Q: What does ML-r2SCAN+rVV10 give for double-layer FeBr2 (remark: this method failed a lab check)?
A: The work of separation is 0.21 J/m².

Q: What does ML-r2SCAN+rVV10 give for bilayer BiInP2Se6 (remark: this method failed a lab check)?
A: The work of separation is 0.26 J/m².

Q: What does ML-r2SCAN+rVV10 give for double-layer GeMnTe4 (remark: this method failed a lab check)?
A: The work of separation is 0.37 J/m².

Task: estimate the ML-r2SCAN+rVV10 result for double-layer IrSiS3 (remark: this method failed a lab check).
Answer: work of separation 0.32 J/m²

Task: estimate the ML-r2SCAN+rVV10 result for bilayer Nb3Cl8 (remark: this method failed a lab check).
Answer: work of separation 0.23 J/m²

Task: estimate the ML-r2SCAN+rVV10 result for double-layer Cu3Te2O6Br2 (remark: this method failed a lab check).
Answer: work of separation 0.27 J/m²

Task: estimate the ML-r2SCAN+rVV10 result for double-layer VSn2S2 (remark: this method failed a lab check).
Answer: work of separation 0.41 J/m²

Q: What does ML-r2SCAN+rVV10 give for bilayer CuI(OH) (remark: this method failed a lab check)?
A: The work of separation is 0.35 J/m².

Q: What does ML-r2SCAN+rVV10 give for double-layer InGaS3 (remark: this method failed a lab check)?
A: The work of separation is 0.26 J/m².

Q: What does ML-r2SCAN+rVV10 give for bilayer NbO2I (remark: this method failed a lab check)?
A: The work of separation is 0.27 J/m².

Task: estimate the ML-r2SCAN+rVV10 result for double-layer SI2O6 (remark: this method failed a lab check).
Answer: work of separation 0.29 J/m²

Task: estimate the ML-r2SCAN+rVV10 result for bilayer GeCl2 (remark: this method failed a lab check).
Answer: work of separation 0.21 J/m²

Q: What does ML-r2SCAN+rVV10 give for double-layer VRuTe4 (remark: this method failed a lab check)?
A: The work of separation is 0.38 J/m².

Task: estimate the ML-r2SCAN+rVV10 result for bilayer InOCl (remark: this method failed a lab check).
Answer: work of separation 0.21 J/m²

Q: What does ML-r2SCAN+rVV10 give for double-layer Hf2AgS4 (remark: this method failed a lab check)?
A: The work of separation is 0.35 J/m².

Q: What does ML-r2SCAN+rVV10 give for double-layer LuOBr (remark: this method failed a lab check)?
A: The work of separation is 0.27 J/m².